According to ML-r²SCAN with HSE06 band edges, AlGaN₂ (000-1) with a PdSn₄ overlayer (remark: this method failed a lab check) has a Schottky barrier height for electrons of 2.24 eV.